Machine-learning estimates, not calculations

Be(0001) on CaO(110) (rock salt structure)
functional: ML-estimated r2SCAN+rVV10
remark: this method failed a lab check: a work of adhesion's change between two substrates
W_sep: 1.83 J/m^2

TiSi-terminated Ti5Si3 (0001)–Nb (110) interface
functional: ML-estimated r2SCAN+rVV10
remark: this method has passed no lab check, and failed one on pairs that react
W_sep: 3.99 J/m^2

cubic MgS (100)/monoclinic La2SiO5 (100) junction
functional: ML-estimated r2SCAN+rVV10
W_sep: 0.96 J/m^2

rhombohedral Al2O3 (01-12)/tetragonal Cu2ZnGeSe4 (101) junction
functional: ML-estimated r2SCAN+rVV10
W_sep: 0.57 J/m^2

Pm-3n V3Sn(110) on Cmcm SrSn(010)
functional: ML-estimated r2SCAN+rVV10
W_sep: 1.89 J/m^2

orthorhombic HfSi2 (021)/orthorhombic ZrSi2 (010) junction
functional: ML-estimated r2SCAN+rVV10
W_sep: 2.99 J/m^2

cubic RuAl (110)/cubic NiSi2 (110) junction
functional: ML-estimated r2SCAN+rVV10
W_sep: 4.09 J/m^2

tetragonal MnGa (001)/cubic TaIr3 (111) junction
functional: ML-estimated r2SCAN+rVV10
W_sep: 4.71 J/m^2

tetragonal MoB (001)/rhombohedral AgScO2 (01-12) junction
functional: ML-estimated r2SCAN+rVV10
remark: this method failed a lab check: work of separation
W_sep: 1.87 J/m^2

cubic Cu (100)/cubic BaSe (100) junction
functional: ML-estimated r2SCAN+rVV10
remark: this method failed a lab check: work of separation
W_sep: 0.91 J/m^2

NaTaO3 (120)–Re (0001) interface
functional: ML-estimated r2SCAN+rVV10
remark: this method failed a lab check: a work of adhesion's change between two substrates
W_sep: 1.21 J/m^2

tetragonal ZrSiS (001)/cubic YP (100) junction
functional: ML-estimated r2SCAN+rVV10
W_sep: 0.58 J/m^2

cubic HoMg (100)/tetragonal Ca4Bi2O (001) junction
functional: ML-estimated r2SCAN+rVV10
remark: this method failed a lab check: work of separation
W_sep: 1 J/m^2

cubic YIr2 (110)/monoclinic Ba2TiO4 (10-1) junction
functional: ML-estimated r2SCAN+rVV10
remark: this method failed a lab check: work of separation
W_sep: 1.48 J/m^2

P6/mmm YSi2(10-11) on Pm-3m LaZn(100)
functional: ML-estimated r2SCAN+rVV10
W_sep: 2.22 J/m^2

orthorhombic FeSe2 (101)/cubic KZnF3 (100) junction
functional: ML-estimated r2SCAN+rVV10
W_sep: 0.59 J/m^2

I4/mmm TiAl3(112) on Cmcm Y3Ge4(001)
functional: ML-estimated r2SCAN+rVV10
W_sep: 2.1 J/m^2

hexagonal ScB2 (0001)/tetragonal HfO2 (101) junction
functional: ML-estimated r2SCAN+rVV10
remark: this method failed a lab check: work of separation
W_sep: 2.13 J/m^2

cubic Ag (100)/hexagonal LaSeF (10-14) junction
functional: ML-estimated r2SCAN+rVV10
remark: this method failed a lab check: work of separation
W_sep: 0.86 J/m^2

Be(0001) on LiCl(001) (rock salt structure)
functional: ML-estimated r2SCAN+rVV10
remark: this method failed a lab check: a work of adhesion's change between two substrates
W_sep: 0.3 J/m^2

Pm-3m MgAu(111) on Fm-3m CeO2(111)
functional: ML-estimated r2SCAN+rVV10
remark: this method failed a lab check: work of separation
W_sep: 1.51 J/m^2

LaB6 (111)–Ru (0001) interface
functional: ML-estimated r2SCAN+rVV10
remark: this method has passed no lab check, and failed one on pairs that react
W_sep: 3.16 J/m^2

MoB2 (10−14)–Co (0001) interface
functional: ML-estimated r2SCAN+rVV10
remark: this method has passed no lab check, and failed one on pairs that react
W_sep: 3.96 J/m^2

Pnma SrNbO3(010) on R-3m RbTmO2(0001)
functional: ML-estimated r2SCAN+rVV10
remark: this method failed a lab check: work of separation
W_sep: 0.32 J/m^2

Fm-3m SrF2(110) on Imma BaPbO3(001)
functional: ML-estimated r2SCAN+rVV10
W_sep: 0.82 J/m^2

cubic TaIr3 (100)/tetragonal VNi3 (001) junction
functional: ML-estimated r2SCAN+rVV10
W_sep: 5.8 J/m^2

KBr (110)–Cu (001) interface
functional: ML-estimated r2SCAN+rVV10
remark: this method failed a lab check: a work of adhesion's change between two substrates
W_sep: 0.49 J/m^2

TiB (101)–Sr (111) interface
functional: ML-estimated r2SCAN+rVV10
remark: this method has passed no lab check, and failed one on pairs that react
W_sep: 2.01 J/m^2

trigonal PbSb2O6 (11-20)/cubic HfO2 (111) junction
functional: ML-estimated r2SCAN+rVV10
W_sep: 1.78 J/m^2

orthorhombic Nb2C (100)/hexagonal Na3As (10-10) junction
functional: ML-estimated r2SCAN+rVV10
remark: this method failed a lab check: work of separation
W_sep: 1.3 J/m^2

P4/mmm TiAlN2(001) [rock salt (100)] on Pm-3m ZrRu(100)
functional: ML-estimated r2SCAN+rVV10
W_sep: 3.73 J/m^2

hexagonal Co (0001)/cubic FeNi3 (100) junction
functional: ML-estimated r2SCAN+rVV10
W_sep: 4.92 J/m^2